Task: estimate the ML-DFT-r2SCAN result for a (0 1 1) slab of Ba₃Hf₃Zr₂GeO₁₅ [Amm2, No. 38] (from the bulk band edges).
Answer: E_vac − E_VBM 6.01 eV

Q: What does ML-DFT-HSE06 give for a (1 0 0) slab of V₂Ge₂As₂O₁₃ [P-1, No. 2] (from the bulk band edges)?
A: The E_vac − E_VBM is 8.53 eV.

Q: What does ML-DFT-HSE06 give for a (1 0 2) slab of BaAg₂Se₂ [P2₁, No. 4] (from the bulk band edges)?
A: The E_vac − E_VBM is 4.92 eV.

Task: estimate the ML-DFT-r2SCAN result for a (2 0 1) slab of SrLaCuS₃ [Pnma, No. 62] (from the bulk band edges).
Answer: E_vac − E_VBM 4.63 eV

Q: What does ML-DFT-HSE06 give for a (1 1 -1) slab of SrPtGeO₅ [C2/c, No. 15] (from the bulk band edges)?
A: The E_vac − E_VBM is 6.10 eV.

Q: What does ML-DFT-HSE06 give for the (121) surface of Lu3ScN4 [P2/c] (from the bulk band edges)?
A: The E_vac − E_VBM is 3.90 eV.

Q: What does ML-DFT-HSE06 give for a (20-21) slab of BiGaTeO₆ [P-31c, No. 163] (from the bulk band edges)?
A: The E_vac − E_VBM is 7.04 eV.

Q: What does ML-r²SCAN+U give for a (1 0 0) slab of NaCrV₂O₇ [P2₁, No. 4] (from the bulk band edges)?
A: The E_vac − E_VBM is 5.89 eV.